{"formula": "orthorhombic Ca2Si", "sg": "Pnma, orthorhombic", "case": "point defect Ba_Ca", "xc": "ML-HSE06", "remark": "further charges may be stable", "transition level above valence band (+1/0) [eV]": 0.01}
{"formula": "CaWO4(001)/RuIn3(101)", "xc": "ML-r2SCAN+rVV10 with HSE06 band edges", "valence offset (film less substrate) [eV]": -4.51}
{"formula": "ZnTe/Hg0.125Cd0.875S0.125Te0.875 on CdTe(001)", "xc": "ML-HSE06 with spin–orbit coupling", "remark": "this method failed a lab check", "hole barrier from the first layer into the second [eV]": 0.17}
{"formula": "orthorhombic Ba3Y2ZrWO16", "sg": "Pmm2, orthorhombic", "xc": "ML-PBEsol+U", "static dielectric constant": 15.9}
{"formula": "tetragonal Na2ThSiS6", "sg": "I-42d, tetragonal", "case": "point defect V_Th^{×}, Th-rich conditions", "xc": "ML-r²SCAN", "formation energy [eV]": 9.37}
{"formula": "CsKAgP", "sg": "P21/m", "xc": "ML-r2SCAN+rVV10", "hole mass [m_e]": 2.82}
{"formula": "Pt2TcO6", "sg": "P-31m", "case": "(0001) surface, from the bulk band edges", "xc": "ML-HSE06", "ionization energy [eV]": 7.21}
{"formula": "amorphous Ta0.51Si0.31La0.18O2.17", "xc": "an ML model of a learned potential", "density [g/cm³]": 5.64}
{"formula": "Nb4V12Se5S15", "sg": "Pnma", "xc": "ML-r²SCAN", "formation energy [eV per atom]": -1.21}
{"formula": "Na3Cu3O4", "sg": "P21/m", "xc": "ML-r2SCAN+U and HSE06", "static dielectric constant": 8.1}
{"formula": "HfTe2(0001)/ZnPdF6(01-12) interface", "xc": "ML-r2SCAN+rVV10 with HSE06 band edges", "remark": "this method failed a lab check", "electron barrier [eV]": 0.49}
{"formula": "HgBeO2", "sg": "I-42d", "xc": "ML-r2SCAN+rVV10", "formation energy [eV per atom]": -1.63}